Machine-learning estimates for real and hypothetical materials (not simulated directly)

Calculations on Ti2Ta2Co (I4/mmm) with ML-DFT-r2SCAN yield a formation energy per atom of -0.10 eV per atom.
With ML-r²SCAN+rVV10, we obtain for lead scandium oxide glass (Pb0.85Sc0.15O1.075) (remark: a learned potential made the glass) a Young's modulus (Y) of 34.6 GPa.
Calculations on Sr2CuCl4·2H2O (P4_2/mnm, tetragonal) with ML-DFT-r2SCAN yield a formation energy per atom of -1.74 eV per atom.
With ML-DFT-r2SCAN, we obtain for Hf2Hg3N (P-3m1, trigonal) a bulk modulus B0 of 107 GPa.